compound & symmetry & method & intraband plasma frequency [eV] \\
\hline
InRuTa & Cmcm, #63 & ML-r2SCAN & 3.30 \\
Nb2Zn2In & Cmmm & ML-r2SCAN & 3.70 \\
NdNiBi$_2$ & P4/nmm & ML-r2SCAN & 4.10 \\
Pt$_6$LaSr$_5$ & Cmmm, #65 & ML-r2SCAN & 3.50 \\
Ag$_4$NiIn$_{16}$Y$_3$ & P$\bar{3}$, #147 & ML-r2SCAN & 3.91 \\
Zn$_3$NiY$_3$ & P$\bar{6}$2c, #190 & ML-r2SCAN & 2.90 \\
Zn$_6$Ru$_6$Sc & Immm, #71 & ML-r2SCAN & 3.59 \\
ZrHg2Pd4Se & P4/mmm & ML-r2SCAN & 3.70 \\